Surrogate-model predictions

Q: What does estimated r2SCAN+rVV10 give for the rhombohedral KPrS2(10-14)/trigonal GeO2(10-10) interface?
A: The work of separation is 1.3 J/m².

Q: What does estimated r2SCAN+rVV10 give for I4/mmm Pt2Si(101) on Pnma Ca2GeO4(100) (remark: this method failed a lab check: work of separation)?
A: The work of separation is 0.8 J/m².

Q: What does estimated r2SCAN+rVV10 give for the tetragonal CoPt(001)/bcc Na(110) interface?
A: The work of separation is 1.9 J/m².

Task: estimate the estimated r2SCAN+rVV10 result for the antifluorite Ir2P(100)/trigonal CaZn2P2(10-11) interface (remark: this method failed a lab check: work of separation).
Answer: work of separation 2.6 J/m²

Q: What does estimated r2SCAN+rVV10 give for the cubic Sc3InN(110)/A15 Nb3Au(110) interface?
A: The work of separation is 3 J/m².

Task: estimate the estimated r2SCAN+rVV10 result for the orthorhombic W2C(010)/L12 VIr3(111) interface.
Answer: work of separation 5.5 J/m²

Q: What does estimated r2SCAN+rVV10 give for the orthorhombic NbB(111)/orthorhombic Cu2SnTe3(010) interface?
A: The work of separation is 2 J/m².

Task: estimate the estimated r2SCAN+rVV10 result for P-62m Pd2Ge(11-21) on F-43m CdSe(110) (remark: this method failed a lab check: work of separation).
Answer: work of separation 0.9 J/m²

Q: What does estimated r2SCAN+rVV10 give for the cubic Co2MnSi(111)/B2 PrMg(110) interface?
A: The work of separation is 3.2 J/m².

Q: What does estimated r2SCAN+rVV10 give for the rhombohedral RbLuO2(10-14)/hexagonal AcCl3(10-10) interface?
A: The work of separation is 0.6 J/m².

Task: estimate the estimated r2SCAN+rVV10 result for the rock-salt NaI(110)/orthorhombic CaBr2(100) interface.
Answer: work of separation 0.4 J/m²

Q: What does estimated r2SCAN+rVV10 give for the tetragonal Zr3Si(100)/anti-PbCl2-type Cs2S(100) interface (remark: this method failed a lab check: work of separation)?
A: The work of separation is 0.9 J/m².

Q: What does estimated r2SCAN+rVV10 give for R-3 Mo3Te4(10-11) on Pm-3n Nb3Ge(100)?
A: The work of separation is 2.4 J/m².

Task: estimate the estimated r2SCAN+rVV10 result for the β-WP2(021)/cubic SrSe(100) interface (remark: this method failed a lab check: work of separation).
Answer: work of separation 0.6 J/m²

Task: estimate the estimated r2SCAN+rVV10 result for the rhombohedral Bi(0001)/bcc Ta(110) interface.
Answer: work of separation 1.5 J/m²

Q: What does estimated r2SCAN+rVV10 give for the tetragonal CuMnAs(100)/A15 Nb3Au(100) interface?
A: The work of separation is 3 J/m².